## Cs3Hg2Br2F5 (I4/mmm)
ML-r2SCAN+rVV10 results
formation energy: -2.07 eV per atom

## β-Al0.75In0.5Ga0.75O3/β-Al0.5Ga1.5O3 on β-Al0.5Ga1.5O3(010)
an ML model of a dielectric-dependent hybrid with spin–orbit coupling results
remark: this method failed a lab check
electron barrier from the first layer into the second: 0.60 eV

## Cu2MnSiPo4 (P-1)
ML-r²SCAN results
remark: without LO-TO splitting
highest zone-center phonon frequency: 362 cm⁻¹

## cubic LiCl(100) deposited on pyrite-type RuTe2(111)
ML-r2SCAN+rVV10 with HSE06 band edges results
valence offset (film less substrate): -2.40 eV

## Ti3Pd5 on ZnO(000-1)
ML-r2SCAN with HSE06 band edges results
remark: this method failed a lab check
electron barrier: 0.22 eV

## fcc Pt(110)/trirutile MgTa2O6(101) interface
ML-r2SCAN+rVV10 results
remark: this method failed a lab check
work of separation: 1.30 J/m²

## Ge(SeO3)2 (Pa-3), N on O's site
ML-HSE results
remark: further charges may be stable
transition level above valence band (0/-1): 2.56 eV

## P63/m Si3N4(10-10) on F-43m ZnS(110)
ML-r2SCAN+rVV10 with HSE06 band edges results
valence offset (film less substrate): -0.45 eV

## amorphous Al50Nb40Ti10 oxide
ML-r2SCAN+rVV10 results
remark: a learned potential made the glass
density: 3.98 g/cm³

## Si with an a-Zn2Y2O5 overlayer
ML-r2SCAN with hybrid band edges results
remark: a learned potential made the glass; this method failed a lab check
electron barrier: 0.52 eV

## Cs4(CAs)Br3(111) surface (Aem2)
ML-r²SCAN results
surface energy: 0.13 J/m²

## K2As2SeS (Imm2)
ML-HSE results
estimated band gap: 1.57 eV

## Hg0.3125Zn0.4375Mg0.25S/AlAs0.1875P0.5625Sb0.25 heterojunction on AlP(001)
ML-HSE06 with spin–orbit coupling results
remark: this method failed a lab check
electron barrier from the first layer into the second: 0.22 eV

## Nd4Mo21W3Se32 (R-3)
ML-r²SCAN results
formation energy: -0.83 eV per atom

## WTi2Se6 (tungsten titanium selenide) (Cmcm), (001)-oriented surface
ML-r²SCAN results
surface energy: 0.06 J/m²

## ScIr2 on ZnSe(001)
ML-r²SCAN results
interface energy: 0.17 J/m²

## Pd3Sn on β-Ga2O3(100)
ML-r2SCAN with HSE06 band edges results
remark: this method failed a lab check
electron barrier: 0.60 eV

## Ta-Ni-Li compound TaNiLi (P-62m)
ML-r²SCAN results
plasma frequency: 3.23 eV

## Ca2Bi2O7 (calcium bismuth oxide) (C2/c), (10-1)-oriented surface, from the bulk band edges
ML-r²SCAN results
ionization potential: 6.73 eV

## tetragonal AlGaAs2(100) [zincblende (110)] deposited on cubic Ge(110), lattice match 2
ML-r2SCAN+rVV10 with HSE06 band edges results
valence offset (film less substrate): -0.97 eV

## Cr(SH)S (Pnma)
ML-r²SCAN results
estimated band gap: 1.29 eV

## Na2TaNbO6 (sodium tantalum niobium oxide) (R3), pair of Nb_Ta and Ta_Nb antisite defects, charge: 0
ML-r²SCAN results
energy to exchange two nearby atoms: 0.03 eV

## cubic YSb(100) on top of chalcopyrite AgAlTe2(110)
ML-r2SCAN+rVV10 with HSE06 band edges results
remark: this method failed a lab check
electron barrier: 1.10 eV

## Ga2MoO5 (P-1)
ML-r²SCAN results
remark: without LO-TO splitting
highest zone-center phonon frequency: 783 cm⁻¹